Machine-learning estimates, not calculations

We ran ML-estimated r2SCAN+rVV10 on the NiS (11-20) (R3m)/CoGa (110) (Pm-3m) interface and found that its ideal work of separation is 1.78 J/m^2.
We ran ML-estimated r2SCAN+rVV10 on I41/amd WB(001) on Fd-3m LuIr2(110) and found that its ideal work of separation is 4.42 J/m^2.
When the Ru$_{5}$Si$_{3}$ (010) (Pbam)/Cu$_{6}$Sn$_{5}$ (110) (C2/c) interface is calculated with ML-estimated r2SCAN+rVV10, the ideal work of separation is 3.1 J/m^2.
When the SrMg (110) (Pm-3m)/Sb$_{2}$Se$_{3}$ (100) (Pnma) interface is calculated with ML-estimated r2SCAN+rVV10 (remark: this method failed a lab check: work of separation), the ideal work of separation is 1.69 J/m^2.
We ran ML-estimated r2SCAN+rVV10 on NiSi (011) (MnP type) with a La (111) overlayer (remark: this method has passed no lab check, and failed one on pairs that react) and found that its ideal work of separation is 3.13 J/m^2.
When the Ti (0001) (P6$_{3}$/mmc)/CaNb$_{2}$O$_{6}$ (100) (Pbcn) interface is calculated with ML-estimated r2SCAN+rVV10 (remark: this method failed a lab check: work of separation), the ideal work of separation is 0.82 J/m^2.
We ran ML-estimated r2SCAN+rVV10 on the Co$_{2}$AlSi$_{2}$ (0001) (P-3m1)/Si$_{3}$N$_{4}$ (0001) (P6$_{3}$/m) interface (remark: this method failed a lab check: work of separation) and found that its ideal work of separation is 3.23 J/m^2.
When the LiPd (10-10) (P-6m2)/GeO$_{2}$ (110) (P4$_{2}$/mnm) interface is calculated with ML-estimated r2SCAN+rVV10 (remark: this method failed a lab check: work of separation), the ideal work of separation is 1.7 J/m^2.